Eu on Zn's site in ZnO in P63mc was studied in ML-HSE06 (remark: further charges may be stable), where its (1+/0) CTL above the VBM equals 1.84 eV.